Compound & Theory & Remark & Formation energy [eV/atom] \\
\hline
glassy SiAlTiO$_{x}$N$_{y}$ (Si:Al:Ti = 66:22:12, O:N = 86:14) & ML-r²SCAN & a learned potential made the glass & -2.67 \\